# A fitted model's guesses for possibly hypothetical materials (not first-principles results)

When As on S's site in Rb2S2 (space group P-62m) is calculated with ML-DD-RSH-CAM (remark: further charges may be stable), the (0/−1) acceptor level above the valence band is 3.2 eV.

We ran ML-HSE06 on La on Ba's site in BaY4Si5O17 (space group P21/m) (remark: further charges may be stable) and found that its (0/−1) acceptor level above the valence band is 6.5 eV.

When Bi2 Cs2 Hg1 K2 (space group R-3m, rhombohedral) is calculated with ML-r2SCAN+rVV10, the CBM effective mass is 0.23 mₑ.

When hexagonal tantalum diboride (10-11) deposited on orthorhombic V₂MoO₈(010) is calculated with ML-r2SCAN+rVV10 (remark: this method failed a lab check), the interfacial work of separation is 2.1 J/m².

When β-Zr₂N₂S is calculated with ML-r2SCAN, the effective mass of holes is 0.6 mₑ.

When stannite Ag₂CdSnSe₄ is calculated with ML-r2SCAN and r2SCAN+rVV10, the static k value is 12.

We ran ML-r2SCAN+rVV10 on a-P₀.₄₇In₀.₂₇Hf₀.₂Ta₀.₀₆O₂.₁₃ (remark: a learned potential made the glass) and found that its gravimetric density is 5.1 g/cm³.

We ran ML-r2SCAN with HSE06 band edges on F on the Se site in Ge1 Ir1 Se1 (space group P2₁, monoclinic) (optimal growth conditions for forming the defect) (remark: further charges may be stable) and found that its defect formation energy at mid-gap is 1.6 eV.